Machine-learning estimates, not calculations

estimated r2SCAN+rVV10 gives a Sb(0001)/β-YF3-structured YF3(001) stack (remark: this method failed a lab check: a work of adhesion's change between two substrates) a work of separation of 0.29 J/m². estimated r2SCAN+rVV10 predicts that a perovskite KTaO3(110)/hexagonal Si3N4(10-10) junction has a work of separation of 1.73 J/m². estimated r2SCAN+rVV10 predicts that a tetragonal Sn(100)/monoclinic AlNbO4(001) junction (remark: this method failed a lab check: work of separation) has a work of separation of 0.32 J/m². estimated r2SCAN+rVV10 predicts that a tetragonal TiAl3(101)/tetragonal Nb5Se4(110) junction has a work of separation of 1.86 J/m². estimated r2SCAN+rVV10 predicts that a cubic ZnSe(100)/perovskite KTaO3(100) junction has a work of separation of 0.77 J/m². estimated r2SCAN+rVV10 predicts that a cubic ZnSe(110)/orthorhombic Sb2Se3(100) junction has a work of separation of 0.29 J/m². estimated r2SCAN+rVV10 gives R-3m Ca2AsI(0001) on F-43m InP(111)B a work of separation of 0.27 J/m². estimated r2SCAN+rVV10 gives an orthorhombic CoAsS(100)/NaCl-type NaH(100) junction a work of separation of 0.4 J/m². estimated r2SCAN+rVV10 gives Pt(001) on N-ended TaN(10−12) (tungsten carbide structure) (remark: this method has passed no lab check, and failed one on pairs that react) a work of separation of 2.64 J/m². estimated r2SCAN+rVV10 gives P4/nmm LaCuOSe(101) on R-3m RbLaS2(10-14) a work of separation of 0.6 J/m². estimated r2SCAN+rVV10 gives a MAX-phase Ti2GaN(0001)/rhombohedral B6P(0001) junction (remark: this method failed a lab check: work of separation) a work of separation of 5.79 J/m². estimated r2SCAN+rVV10 predicts that a monoclinic Mg3P2O8(011)/cubic ZrO2(110) junction has a work of separation of 1.07 J/m². estimated r2SCAN+rVV10 predicts that an α-V3S(110)/tetragonal SrHCl(001) junction (remark: this method failed a lab check: work of separation) has a work of separation of 0.45 J/m². estimated r2SCAN+rVV10 predicts that Pm-3n Mo3Si(100) on P63/mmc Zr2InN(0001) has a work of separation of 4.16 J/m². estimated r2SCAN+rVV10 gives a fcc Pb(100)/tetragonal BaSrTi2O6(110) [perovskite (100)] junction (remark: this method failed a lab check: work of separation) a work of separation of 0.57 J/m². estimated r2SCAN+rVV10 predicts that a cubic GaP(111)A/trigonal CaZn2P2(0001) junction has a work of separation of 1.14 J/m². estimated r2SCAN+rVV10 gives Pm-3m Ti3AlN(100) on I41/a BaWO4(001) (remark: this method failed a lab check: work of separation) a work of separation of 1.37 J/m². estimated r2SCAN+rVV10 gives Pm-3m CuAu3(100) on Pm-3m Sc3InN(100) a work of separation of 3.01 J/m². estimated r2SCAN+rVV10 predicts that a tetragonal NbTe4(111)/tetragonal TiSb2(110) junction has a work of separation of 1.23 J/m². estimated r2SCAN+rVV10 gives a hexagonal NbB2(10-11)/C40 TaGe2(0001) junction a work of separation of 3.13 J/m². estimated r2SCAN+rVV10 gives a hexagonal MgB2(10-11)/cubic C(111) junction (remark: this method failed a lab check: work of separation) a work of separation of 4.41 J/m². estimated r2SCAN+rVV10 gives a cubic YB12(111)/hexagonal SrAgP(0001) junction (remark: this method failed a lab check: work of separation) a work of separation of 1.32 J/m². estimated r2SCAN+rVV10 gives P6/mmm LaZn5(10-10) on P63/mmc TiSe(10-10) a work of separation of 1.33 J/m². estimated r2SCAN+rVV10 gives a cubic Nb3Sn(110)/cubic K2Se(110) junction (remark: this method failed a lab check: work of separation) a work of separation of 1.28 J/m². estimated r2SCAN+rVV10 gives Im-3m W(100) on Fm-3m RbI(100) (remark: this method failed a lab check: work of separation) a work of separation of 0.75 J/m². estimated r2SCAN+rVV10 predicts that a Ca(111)/zabuyelite-structured Li2CO3(001) stack (remark: this method failed a lab check: a work of adhesion's change between two substrates) has a work of separation of 0.49 J/m². estimated r2SCAN+rVV10 predicts that P6/mmm TaB2(10-11) on R-3m Y2C(0001) has a work of separation of 2.79 J/m². estimated r2SCAN+rVV10 predicts that a trigonal Ti6O(10-10)/cubic Laves phase HfMo2(111) junction has a work of separation of 5.18 J/m². estimated r2SCAN+rVV10 gives a tetragonal SrGa4(112)/CsCl-type TmTl(111) junction a work of separation of 1.76 J/m². estimated r2SCAN+rVV10 gives a cubic YZn(111)/γ′-Cu3Al(100) junction a work of separation of 2.7 J/m². estimated r2SCAN+rVV10 gives Fm-3m Pb(100) on Im-3m Mo(100) a work of separation of 2.7 J/m². estimated r2SCAN+rVV10 predicts that a bct Pa(101)/orthorhombic BaPd(010) junction has a work of separation of 1.82 J/m².